# Output of a DFT surrogate (not first-principles results)

According to ML-HSE06, Sr2Sn2GdCu3O8 (P4/mmm) has an estimated VBM–CBM gap of 1.29 eV. According to ML-HSE06, Sb2Mo5N3O10F25 (C2/c) has an estimated VBM–CBM gap of 3.57 eV. At the ML-HSE06 level, N3B2C6 (R-3c) shows an estimated VBM–CBM gap of 0.00 eV. According to ML-HSE06, AgTeO2F (P2_1/m) has an estimated VBM–CBM gap of 3.32 eV. According to ML-HSE06, Na2Ca2US6 (C2/m) has an estimated VBM–CBM gap of 2.40 eV. According to ML-HSE06, Gd4B6O15 (I-43d) has an estimated VBM–CBM gap of 6.49 eV. According to ML-HSEsol, BeSiAs2 (Pm) has an estimated VBM–CBM gap of 1.14 eV. According to ML-HSE06, SrLa4Zn4Si5O21 (R-3c) has an estimated VBM–CBM gap of 5.52 eV. At the ML-HSE06 level, SnIr2Se6 (C2/m) shows an estimated VBM–CBM gap of 0.50 eV. According to ML-HSE06, AgSn2Te3 (P-3m1) has an estimated VBM–CBM gap of 0.00 eV. According to ML-HSE06, Ba2GdSn3O7 (Pmm2) has an estimated VBM–CBM gap of 0.00 eV. At the ML model of an optimally tuned hybrid with spin-orbit coupling level, Sr3SbAs (P2_1/c) shows an estimated VBM–CBM gap of 1.47 eV. According to ML-HSE06, CuZnTe2 (R3m) has an estimated VBM–CBM gap of 0.00 eV. At the ML-HSE06 level, ScGaS3 (Cmcm) shows an estimated VBM–CBM gap of 1.95 eV. At the ML-HSE06 level, LiInMo3O8 (P3m1) shows an estimated VBM–CBM gap of 2.47 eV. At the ML-HSE06 level, Cu4Al4Pb7P12S4 (P-4) shows an estimated VBM–CBM gap of 0.73 eV. According to ML-HSE06, Sn2Ge3PBr (Fdd2) has an estimated VBM–CBM gap of 0.44 eV. According to ML-HSEsol, Ba6Sm3Mg4SnN11 (Cm) (remark: 4f levels left out) has an estimated VBM–CBM gap of 2.05 eV. At the ML-HSE06 level, Na16Hg3Te8 (R3m) shows an estimated VBM–CBM gap of 1.69 eV. At the ML-HSE06 level, Zr2TiCl6 (P6_3/m) shows an estimated VBM–CBM gap of 1.28 eV. At the ML-HSE06 level, Rb4Sn2Te7 (C2/c) shows an estimated VBM–CBM gap of 1.73 eV. At the ML-HSE06 level, Zn4SbNTe (Cmcm) shows an estimated VBM–CBM gap of 0.18 eV. At the ML-HSE06 level, Ba2Ca9CdB12O30 (P-43m) shows an estimated VBM–CBM gap of 5.75 eV. At the ML-HSE06+D3 level, KSnAs (R3m) shows an estimated VBM–CBM gap of 0.97 eV.